{"compound": "RhNiSe₄", "space_group": "P2₁/c, No. 14", "method": "ML-r2SCAN meta-GGA", "predicted bandgap energy [eV]": 0.00}
{"compound": "InAg₄Mg₃", "space_group": "R-3m, No. 166", "method": "ML-r2SCAN+rVV10", "predicted bandgap energy [eV]": 0.00}